Estimated by a model fitted to DFT

Crystal, Functional, Remark, Ideal work of separation [J m⁻²]
CaWO4 (112) on RbHoO2 (10-14), ML-r²SCAN+rVV10, -, 0.87
Nb5Ge3 (211) on NaLuS2 (0001), ML-r²SCAN+rVV10, this method failed a lab check: work of separation, 0.86